Q: What does ML-r2SCAN+U give for CaLaCrTaO6 in Pc, No. 7?
A: The predicted energy gap is 1.50 eV.